{"compound": "amorphous Al89Nb6Mo5 oxide", "method": "ML-r²SCAN with HSE06's shift", "remark": "a learned potential made the glass; this method failed a lab check", "predicted Tauc gap [eV]": 4.2}
{"compound": "amorphous In0.7Ta0.08Si0.06S0.16", "method": "ML-r²SCAN with HSE06's shift", "remark": "a learned potential made the glass; this method failed a lab check", "predicted Tauc gap [eV]": 0.8}
{"compound": "amorphous Al58P42 oxynitride with 38% N", "method": "ML-r²SCAN with HSE06's shift", "remark": "a learned potential made the glass; this method failed a lab check", "predicted Tauc gap [eV]": 5.3}
{"compound": "amorphous Ti67Ta15Nb13Zr5 oxide", "method": "ML-r²SCAN with HSE06's shift", "remark": "a learned potential made the glass; this method failed a lab check", "predicted Tauc gap [eV]": 4.1}
{"compound": "amorphous Te34As21S45", "method": "ML-r²SCAN with HSE06's shift", "remark": "a learned potential made the glass; this method failed a lab check", "predicted Tauc gap [eV]": 1.0}
{"compound": "amorphous Hf0.73La0.21Y0.06O1.865", "method": "ML-r²SCAN with HSE06's shift", "remark": "a learned potential made the glass; this method failed a lab check", "predicted Tauc gap [eV]": 5.5}
{"compound": "amorphous NbHfOxNy (Nb:Hf = 61:39, O:N = 88:12)", "method": "ML-r²SCAN with HSE06's shift", "remark": "a learned potential made the glass; this method failed a lab check", "predicted Tauc gap [eV]": 3.7}
{"compound": "amorphous Al56Si38P6 oxide", "method": "ML-r²SCAN with HSE06's shift", "remark": "a learned potential made the glass; this method failed a lab check", "predicted Tauc gap [eV]": 6.3}
{"compound": "amorphous Ti0.87Nb0.08Pb0.05O1.99", "method": "ML-r²SCAN with HSE06's shift", "remark": "a learned potential made the glass; this method failed a lab check", "predicted Tauc gap [eV]": 3.9}
{"compound": "amorphous Ti0.86Si0.14O2", "method": "ML-r²SCAN with HSE06's shift", "remark": "a learned potential made the glass; this method failed a lab check", "predicted Tauc gap [eV]": 4.1}
{"compound": "amorphous Bi0.54Zr0.36Hf0.08Te0.02O1.73", "method": "ML-r²SCAN with HSE06's shift", "remark": "a learned potential made the glass; this method failed a lab check", "predicted Tauc gap [eV]": 3.5}
{"compound": "amorphous Al0.81B0.09Si0.1O1.55", "method": "ML-r²SCAN with HSE06's shift", "remark": "a learned potential made the glass; this method failed a lab check", "predicted Tauc gap [eV]": 5.9}
{"compound": "amorphous Si52Zr36Nb12 oxide", "method": "ML-r²SCAN with HSE06's shift", "remark": "a learned potential made the glass; this method failed a lab check", "predicted Tauc gap [eV]": 4.8}
{"compound": "amorphous Ge0.12Sb0.13Se0.75", "method": "ML-r²SCAN with HSE06's shift", "remark": "a learned potential made the glass; this method failed a lab check", "predicted Tauc gap [eV]": 1.5}
{"compound": "amorphous Ge0.2As0.09Se0.71", "method": "ML-r²SCAN with HSE06's shift", "remark": "a learned potential made the glass; this method failed a lab check", "predicted Tauc gap [eV]": 1.8}
{"compound": "amorphous Ge0.07Se0.72S0.21", "method": "ML-r²SCAN with HSE06's shift", "remark": "a learned potential made the glass; this method failed a lab check", "predicted Tauc gap [eV]": 1.7}
{"compound": "amorphous Sn0.41Zn0.36Ga0.18Ge0.05O1.55", "method": "ML-r²SCAN with HSE06's shift", "remark": "a learned potential made the glass; this method failed a lab check", "predicted Tauc gap [eV]": 2.4}
{"compound": "amorphous Ga0.28Ge0.33Te0.16Se0.23", "method": "ML-r²SCAN with HSE06's shift", "remark": "a learned potential made the glass; this method failed a lab check", "predicted Tauc gap [eV]": 0.8}
{"compound": "amorphous Ta69Ba16Ge15 oxide", "method": "ML-r²SCAN with HSE06's shift", "remark": "a learned potential made the glass; this method failed a lab check", "predicted Tauc gap [eV]": 4.8}
{"compound": "amorphous Si0.71Na0.2B0.09O1.655", "method": "ML-r²SCAN with HSE06's shift", "remark": "a learned potential made the glass; this method failed a lab check", "predicted Tauc gap [eV]": 6.7}
{"compound": "amorphous Si0.83Zr0.17O2", "method": "ML-r²SCAN with HSE06's shift", "remark": "a learned potential made the glass; this method failed a lab check", "predicted Tauc gap [eV]": 6.1}
{"compound": "amorphous Sb35In12Se53", "method": "ML-r²SCAN with HSE06's shift", "remark": "a learned potential made the glass; this method failed a lab check", "predicted Tauc gap [eV]": 0.9}
{"compound": "amorphous Si0.58Y0.38Sr0.04O1.77", "method": "ML-r²SCAN with HSE06's shift", "remark": "a learned potential made the glass; this method failed a lab check", "predicted Tauc gap [eV]": 6.4}
{"compound": "amorphous Zr0.75Bi0.25O1.875", "method": "ML-r²SCAN with HSE06's shift", "remark": "a learned potential made the glass; this method failed a lab check", "predicted Tauc gap [eV]": 4.0}
{"compound": "amorphous Sn0.79Ga0.14Si0.07O1.93", "method": "ML-r²SCAN with HSE06's shift", "remark": "a learned potential made the glass; this method failed a lab check", "predicted Tauc gap [eV]": 2.4}
{"compound": "amorphous Mg0.75Ge0.13Ti0.08Si0.04O1.25", "method": "ML-r²SCAN with HSE06's shift", "remark": "a learned potential made the glass; this method failed a lab check", "predicted Tauc gap [eV]": 4.5}
{"compound": "amorphous Ag0.83Sb0.04Se0.13", "method": "ML-r²SCAN with HSE06's shift", "remark": "a learned potential made the glass; this method failed a lab check", "predicted Tauc gap [eV]": 1.7}
{"compound": "amorphous Ta0.18Sb0.47Se0.35", "method": "ML-r²SCAN with HSE06's shift", "remark": "a learned potential made the glass; this method failed a lab check", "predicted Tauc gap [eV]": 0.9}
{"compound": "amorphous Zr91Te9 oxide", "method": "ML-r²SCAN with HSE06's shift", "remark": "a learned potential made the glass; this method failed a lab check", "predicted Tauc gap [eV]": 4.6}
{"compound": "amorphous Zr36Hf34Si30 oxide", "method": "ML-r²SCAN with HSE06's shift", "remark": "a learned potential made the glass; this method failed a lab check", "predicted Tauc gap [eV]": 5.5}
{"compound": "amorphous Ni0.73Ge0.27", "method": "ML-r²SCAN with HSE06's shift", "remark": "a learned potential made the glass; this method failed a lab check", "predicted Tauc gap [eV]": 3.0}
{"compound": "amorphous Pb0.61Zn0.39O", "method": "ML-r²SCAN with HSE06's shift", "remark": "a learned potential made the glass; this method failed a lab check", "predicted Tauc gap [eV]": 2.6}